Surrogate-model predictions

According to ML-HSE06, the P_O-Sn_Hf pair in monoclinic HfO2 (remark: shallow levels aren't counted) has a +3/-1 level below the conduction band minimum of 3.27 eV.